Learned estimates of DFT results for known or invented materials.

[ML-r²SCAN] Ca3Ti8Zn4Rh3 [Imm2]: estimated VBM–CBM gap = 0.0 eV